barium aluminum nitride (Ba3Al3N5) (No. 2) was studied in ML-r²SCAN, where its estimated bandgap equals 2.18 eV.
amorphous Ge43Fe32Ta25 oxide was studied in ML-r2SCAN+rVV10 (remark: a learned potential made the glass), where its formation energy equals -2.22 eV atom⁻¹.